Machine-learning estimates, not calculations

AlN, Mg–Sc defect pair (Mg_Al–Sc_Al); ML-HSE06; E_b (energy cost of separating the pair) for neutral defects 0.04 eV
HfO₂ (space group No. 14), migration of the vanadium interstitial, monoclinic, q=+3; ML-r²SCAN; migration barrier 2.62 eV
cubic BAs (space group F-43m), S on As's site next to interstitial Ni; ML-HSE06; E_b (energy cost of separating the pair) for (S_As–Niᵢ)⁺ formed from S_As⁺ + Niᵢ⁰ 0.12 eV
GaN, Y–H defect pair (Y_Ga–Hᵢ); ML-predicted HSE06; E_b (energy cost of separating the pair) for neutral defects 0.54 eV
diamond-cubic Ge (space group Fd-3m), Cu on Ge's site next to Zr on Ge's site; surrogate HSE06 (remark: shallow levels aren't counted); trap depth E_c − E_t (-/3-) 0.02 eV
zinc-blende GaSb (space group F-43m), P on Ga's site next to interstitial Co; ML-HSE06; E_b (energy cost of separating the pair) for neutral defects 0.42 eV
ZrO₂ (space group No. 14), vacancy-mediated N diffusion on the O sublattice, monoclinic, q=+3; ML-predicted HSE06; migration barrier 1.92 eV
zinc-blende SiGe (space group No. 216), Ni–Cu defect pair (Ni_Si–Cuᵢ), alloy in an ordered configuration; surrogate HSE06 (remark: shallow levels aren't counted); trap level E_t − E_v (0/-) 0.58 eV